Machine-learning estimates, not calculations

ML-r²SCAN+rVV10 run on RbBr(110)/K₂SnCl₆(110) interface finished: work of interfacial separation = 0.3 J/m^2
ML-r²SCAN+rVV10 run on Zr₃O(0001)/NiS(022̄1) interface finished: work of interfacial separation = 4.09 J/m^2
ML-r²SCAN+rVV10 run on Fe(110)/InGaZnO₄(112̄0) interface (remark: this method failed a lab check: work of separation) finished: work of interfacial separation = 2.12 J/m^2
ML-r²SCAN+rVV10 run on ThN(111)/KDyS₂(101̄4) interface (remark: this method failed a lab check: work of separation) finished: work of interfacial separation = 1.55 J/m^2
ML-r²SCAN+rVV10 run on PrB₆(111)/Pt₂B(0001) interface finished: work of interfacial separation = 2.92 J/m^2
ML-r²SCAN+rVV10 run on YbSi₂(112̄1)/NbIr₃(100) interface finished: work of interfacial separation = 5.05 J/m^2
ML-r²SCAN+rVV10 run on BaSnO₃(110)/Ba₂In₂O₅(100) interface finished: work of interfacial separation = 2.32 J/m^2
ML-r²SCAN+rVV10 run on R-3m HgIn(01-12) on Pm-3m HfIr3(111) finished: work of interfacial separation = 2.76 J/m^2
ML-r²SCAN+rVV10 run on α-W(110)/BaPd(010) interface finished: work of interfacial separation = 1.86 J/m^2
ML-r²SCAN+rVV10 run on V₃Si(100)/PrOCl(001) interface (remark: this method failed a lab check: work of separation) finished: work of interfacial separation = 0.65 J/m^2
ML-r²SCAN+rVV10 run on B₆As(011̄2)/cubic ZrO₂(111) interface finished: work of interfacial separation = 1.82 J/m^2
ML-r²SCAN+rVV10 run on V₈N(100)/BaF₂(110) interface (remark: this method failed a lab check: work of separation) finished: work of interfacial separation = 1.15 J/m^2
ML-r²SCAN+rVV10 run on P63/mmc Pt2B(0001) on I4/mmm Y2BiO2(103) finished: work of interfacial separation = 2.19 J/m^2
ML-r²SCAN+rVV10 run on C2/m Y2Si2O7(010) on Pm-3m Ca3SnO(110) finished: work of interfacial separation = 1.88 J/m^2
ML-r²SCAN+rVV10 run on RuO₂(110)/Ni₂In₃(011̄1) interface finished: work of interfacial separation = 1.88 J/m^2
ML-r²SCAN+rVV10 run on P42/nmc HfO2(100) on P-3m1 MgBe2N2(0001) finished: work of interfacial separation = 1.74 J/m^2
ML-r²SCAN+rVV10 run on Pt(001) bonded to VN(001) (remark: this method has passed no lab check, and failed one on pairs that react) finished: work of separation (WoS) = 2.66 J/m^2
ML-r²SCAN+rVV10 run on Y₂C(0001)/SiC(110) [F4̄3m] interface (remark: this method failed a lab check: work of separation) finished: work of interfacial separation = 3.36 J/m^2
ML-r²SCAN+rVV10 run on PdTe(101̄1)/ScSi(111) interface finished: work of interfacial separation = 1.88 J/m^2
ML-r²SCAN+rVV10 run on NiSb(101̄1)/SrAgP(101̄0) interface (remark: this method failed a lab check: work of separation) finished: work of interfacial separation = 1.46 J/m^2
ML-r²SCAN+rVV10 run on ZrTe(101̄0)/Nb₃Te(100) interface finished: work of interfacial separation = 1.88 J/m^2
ML-r²SCAN+rVV10 run on Fm-3m CoSi2(111) on P-6m2 GaSe(0001) (remark: this method failed a lab check: work of separation) finished: work of interfacial separation = 0.41 J/m^2
ML-r²SCAN+rVV10 run on V(110) bonded to YTaO₄(010) (remark: this method failed a lab check: a work of adhesion's change between two substrates) finished: work of separation (WoS) = 2.1 J/m^2
ML-r²SCAN+rVV10 run on ScPdSb(110)/AgAlTe₂(110) interface finished: work of interfacial separation = 1.51 J/m^2
ML-r²SCAN+rVV10 run on TiN(100)/CuS₂(100) interface finished: work of interfacial separation = 1.34 J/m^2
ML-r²SCAN+rVV10 run on BiPO₄(101̄0)/trigonal La₂O₃(0001) interface finished: work of interfacial separation = 1.14 J/m^2
ML-r²SCAN+rVV10 run on Sc₃InN(100)/Cu₂ZnSiS₄(110) interface (remark: this method failed a lab check: work of separation) finished: work of interfacial separation = 1.24 J/m^2
ML-r²SCAN+rVV10 run on Ni₃P(110)/ErSb(100) interface finished: work of interfacial separation = 1.87 J/m^2
ML-r²SCAN+rVV10 run on Ca₂Ga₂O₅(010)/CaNb₂O₆(010) interface finished: work of interfacial separation = 1.85 J/m^2
ML-r²SCAN+rVV10 run on HfRu(110)/BaPd(010) interface finished: work of interfacial separation = 1.97 J/m^2
ML-r²SCAN+rVV10 run on perovskite CaSnO₃(010)/LaCuOS(001) interface finished: work of interfacial separation = 1.75 J/m^2
ML-r²SCAN+rVV10 run on Ti₃Al(0001)/YGa₂(101̄1) interface finished: work of interfacial separation = 2.95 J/m^2